Estimates for ideal, clean interfaces

compound & method & remark & work of separation per unit area [J/m2] \\
\hline
trigonal ThCu$_{2}$P$_{2}$(0001) covered by cubic ZrRu(111) & surrogate r²SCAN+rVV10 & this method failed a lab check: work of separation & 2.98 \\
orthorhombic Sc$_{2}$Te$_{3}$(001) covered by cubic SrF$_{2}$(111) & surrogate r²SCAN+rVV10 & - & 0.57 \\